Calculated results with some random noise added

bixbyite Y2O3, F substituting for O next to a Hf atom occupying an Y site by approximate HSE06 → energy of the 0/-1 transition above the valence band top 5.13 eV
monoclinic HfO2 (P21/c), F substituting for O paired with a single Sc atom replacing Hf at nearest-neighbour distance by approximate HSE06 → ε(0/-1) − E_V 5.75 eV
wurtzite GaN (P63mc), In substituting for Ga in the first coordination shell of Fe occupying one Ga site by approximate HSE06 → transition level above valence band (+1/0) 0.4 eV
silicon, Zn_Si-Ni_i pair by approximate HSE06 → 0/-1 charge-state transition energy above the VBM 0.26 eV